Estimates for ideal, clean interfaces

Task: estimate the estimated r²SCAN+rVV10 result for Bi(0001) grown on KO(110) (remark: this method failed a lab check: work of separation).
Answer: work of interfacial separation 0.37 J/m²

Q: What does estimated r²SCAN+rVV10 give for Pnma CoB(210) on Pnma SrNbO3(100)?
A: The work of interfacial separation is 2.68 J/m².

Task: estimate the estimated r²SCAN+rVV10 result for PtTe(0001) grown on β-Co(111).
Answer: work of interfacial separation 1.96 J/m²

Q: What does estimated r²SCAN+rVV10 give for Nb(100) grown on Ti₄O₅(100)?
A: The work of interfacial separation is 2.88 J/m².

Q: What does estimated r²SCAN+rVV10 give for Pd(111) on Ti-ended Ti2GaC(0001) (211 MAX structure) (remark: this method has passed no lab check, and failed one on pairs that react)?
A: The work of separation (WoS) is 5.54 J/m².

Q: What does estimated r²SCAN+rVV10 give for ScAl₃(110) grown on ZrB₁₂(110)?
A: The work of interfacial separation is 3.68 J/m².

Task: estimate the estimated r²SCAN+rVV10 result for Ti₃Al(0001) grown on MnPS₃(001) (remark: this method failed a lab check: work of separation).
Answer: work of interfacial separation 2.69 J/m²

Q: What does estimated r²SCAN+rVV10 give for Ta₄N₅(100) grown on ScGe(111)?
A: The work of interfacial separation is 2.16 J/m².

Task: estimate the estimated r²SCAN+rVV10 result for Nb₃Au(100) grown on Ba₃SnO(110).
Answer: work of interfacial separation 1.53 J/m²

Q: What does estimated r²SCAN+rVV10 give for β-Co(100) grown on Ir₂Si(100)?
A: The work of interfacial separation is 3.96 J/m².

Task: estimate the estimated r²SCAN+rVV10 result for C2/m Sr2Ru3O10(100) on R-3m CuAlO2(11-20) (remark: this method failed a lab check: work of separation).
Answer: work of interfacial separation 1.15 J/m²

Q: What does estimated r²SCAN+rVV10 give for the La(111)/CaWO₄(001) (scheelite type) interface (remark: this method failed a lab check: a work of adhesion's change between two substrates)?
A: The work of separation (WoS) is 1.16 J/m².